compound, space group, system, theory, remark, (0/-) CTL above the VBM [eV]
Bi₂TeSe₂, "R3m, No. 160", Se_Bi center, ML-r2SCAN+rVV10 with HSE06 band edges, further charges may be stable, 0.59
HfAgTlS₃, "P2₁/m, No. 11", V_Tl center, ML-r2SCAN with HSE06 band edges, further charges may be stable, 0.01
InLaO₃, "Cmc2₁, No. 36", N_O center, ML-r2SCAN+rVV10 with HSE06 band edges, further charges may be stable, 1.83
CdAgSeBr, "Pmma, No. 51", Se_Br center, ML-HSE06 hybrid DFT, further charges may be stable, 0.51
zircon (ZrSiO₄), -, At_O center, ML-PBE0, further charges may be stable, 5.54
GaCdPS, "R3m, No. 160", C_P center, ML-DD-RSH-CAM, further charges may be stable, 0.11
Ba₃B₂S₆, "C2/c, No. 15", Bᵢ center, ML-r2SCAN with HSE06 band edges, further charges may be stable, 2.45
SnPO₃F, "P2₁/c, No. 14", In_Sn center, ML-r2SCAN+rVV10 with HSE06 band edges, further charges may be stable, 1.93
CrCe₃N₆, "Cmc2₁, No. 36", C_N center, ML-r2SCAN with HSE06 band edges, further charges may be stable, 1.08
ordered Mg₀.₂₅Zn₀.₇₅S, "P4̄3m, No. 215", S_Zn center, ML-r2SCAN with HSE06 band edges, further charges may be stable, 2.04
In₅Ba₂P₅, "Pnma, No. 62", C_P center, ML-r2SCAN+rVV10 with HSE06 band edges, further charges may be stable, 0.02
CdNi7O8, Cm, N on O's site, ML-r2SCAN with HSE06 band edges, further charges may be stable, 0.96